Machine-learning estimates, not calculations

Pm-3m PdCu3(100) on I4/mcm Ta5Si3(110) was studied in ML-predicted r²SCAN+rVV10, where its ideal work of separation equals 3.99 J/m2. a film of Cu(100) on MgSiAs2(001) was studied in ML-predicted r²SCAN+rVV10 (remark: this method failed a lab check: work of separation), where its ideal work of separation equals 2.07 J/m2.